ML estimates for real and hypothetical materials (not calculations)

According to ML-DFT-r2SCAN, Si$_{0.52}$Hf$_{0.39}$P$_{0.09}$O$_{x}$ glass (remark: a learned potential made the glass) has a total dielectric constant (electronic + ionic) of 7.36.